Estimates, from a fitted model

For each compound: ML-estimated volume modulus [GPa]; ML-estimated mean atomic volume [Å³/atom]
MoMn is 180 13.75
HfZrNbSi is 140 18.92
Pr2PtI2O9 is 90 15.15
Y0.15Yb1.85Ir2O7 is 210 11.63
K2Zr3Cl12O is 16 26.8
Na8AgSb3 is 23 28.5
Cs2Fe3S4 is 26 25.6
EuAgGe2 is 62 21.8
Be4Ge2O7(OH)2 is 78 9.44
MnW2S4 is 90 18.03
GeO is 40 15.04
Ag0.86Ge0.14 is 100 16.91
Ba2CdSi2O7 is 90 15.05
Sr(FeO3)4 is 60 12.93
SmFeO2.55Br0.45 is 110 14.33
Ca(SH)2·H2S is 22 16.02